Estimates, from a fitted model

# ML-estimated Debye characteristic temperature [K]; ML-estimated ΔH_f [eV/atom]; ML-estimated thermal conductivity κ [W/(m K)]; ML-estimated point of fusion [K]; ML-estimated mean atomic volume [Å^3]
Ti₃Al₀.₅₉Ga₀.₄₁, 470, -0.30, 7.1, 1747, 16.7
AlNbPd₂, 220, -0.58, 11.5, 1750, 15.2
Al₅V, 560, -0.18, 17.6, 1378, 15.6
LiSc2NiF9, 480, -3.59, 2.81, 1292, 12.1
tetragonal GdRuSi₃ [No. 107], 380, -0.70, 17.5, 1725, 16.9
Co₀.₉₉Pd₀.₀₁Sb₃, 310, -0.17, 9.4, 1119, 23
LiO₄Si₂, 620, -3.02, 4.33, 1318, 11.2
Fe₀.₉₄Co₀.₀₆Sb₂S₄, 240, -0.37, 1.40, 916, 22
C₂IrTa, 400, -0.20, 20.5, 2326, 11.0
Br₄Hf, 120, -1.58, 0.90, 685, 33
NaSiPt, 240, -0.57, 17.3, 1232, 18.8
GaGe₂LiSr₂, 290, -0.58, 1.55, 1199, 24
CaCl, 290, -2.10, 32.3, 1185, 26
Al₂CePRu₂, 350, -0.89, 4.29, 1757, 16.9
CoGeNiTi, 360, -0.56, 8.6, 1609, 12.5
LaNbTaTiZr, 190, -0.04, 11.5, 1542, 22